Neural-network predictions for materials that may not exist:

formula; symmetry; case; theory; remark; result
CoBPH2O6; P-1; -; ML-r²SCAN+U; -; estimated electronic band gap 3.78 eV
MnTlI2; I-42d; -; ML-HSE06; -; estimated electronic band gap 3.39 eV
amorphous Mg49Si43Ti8 oxynitride with 10% N; -; -; an ML model of a learned potential; -; mass density 2.79 g/cm³
Au4Mg3Ge(01-18) surface; R-3m; -; ML-RPBE; -; E_ads(O) from RPBE -0.06 eV
Ta2C (0001) grown on cubic CdS (110); -; -; ML-r²SCAN+rVV10; this method failed a lab check; work of separation 2.69 J/m²
Pd3Hf; Pm-3m; -; ML-PBEsol with spin–orbit coupling; -; room-temperature resistivity 13.1 micro-ohm cm
In0.375Al0.625N/ZnO interface, (10−10) orientation, at the in-plane lattice constant of GaN; -; -; ML-HSE06 with spin–orbit coupling; this method failed a lab check; conduction band step from In0.375Al0.625N to ZnO -0.02 eV
BaSn0.25Ti0.75O3/K0.5Ag0.5Nb0.75Sb0.25O3 on KTa0.25Nb0.75O3(001); -; -; an ML model of a dielectric-dependent hybrid with spin–orbit coupling; this method failed a lab check; valence band step from K0.5Ag0.5Nb0.75Sb0.25O3 to BaSn0.25Ti0.75O3 -0.13 eV
BaSn3In3; Pmmn; Sn and In on each other's sites, charge: 0; ML-r²SCAN; -; energy required to interchange two atoms on nearby lattice sites 0.14 eV
PdCeBa2O6; Fm-3m; -; ML-r²SCAN; -; shear modulus μ 72 GPa
niobium oxide phosphate (NbPO5); P42/m; substitutional Br impurity at the O site; ML-HSE06; further charges may be stable; donor level (0/+) above E_v 3.55 eV
InP/AlAs0.6875Sb0.3125 interface, (001) orientation, at the in-plane lattice constant of AlAs; -; -; ML-HSE06 with spin–orbit coupling; this method failed a lab check; conduction band step from InP to AlAs0.6875Sb0.3125 0.29 eV
Ag2CeS3; Cmmm; -; ML-r²SCAN+rVV10; without LO-TO splitting; highest Γ-point phonon frequency 302 cm-1
AlNb3Ho2O10; C2; -; ML-r²SCAN; -; orientation-averaged linear expansion coefficient α(300 K) 4.9 10⁻⁶/K
Pt3Sn (111)/KBr (001); -; -; ML-r²SCAN+rVV10 with HSE06 band edges; -; Φ_Bn 3.01 eV
Ca3Y2IrO9; Pmm2; -; ML-r²SCAN; -; hole effective mass m_h* 5.4 m₀
ZnMn2Na3K6O9; Pc; -; ML-r²SCAN; -; estimated electronic band gap 0.84 eV
non-crystalline In0.66Hf0.17Sn0.14Al0.03Ox; -; -; ML-r²SCAN; a learned potential made the glass; low-frequency dielectric constant 16.5
amorphous Zr73Co14Y13 oxide; -; -; ML-r²SCAN+rVV10; a learned potential made the glass; formation energy -3.52 eV atom⁻¹
non-crystalline Al0.62Ge0.25Lu0.13Ox; -; -; ML-r²SCAN+rVV10; a learned potential made the glass; modulus of elasticity 126 GPa
amorphous Si65Y30Ti5 oxynitride with 20% N; -; -; ML-r²SCAN; a learned potential made the glass; formation energy -2.78 eV atom⁻¹
CoFe15MgY2O30; P-1; -; ML-r²SCAN; -; high-frequency dielectric constant ε_∞ 7.85
CuGaS2 (110) with a Cu (100) overlayer; -; -; ML-r²SCAN+rVV10 with HSE06 band edges; this method failed a lab check; Φ_Bn 1.03 eV
AgIn2LiO4; P-1; -; ML-r²SCAN; -; shear modulus μ 36.3 GPa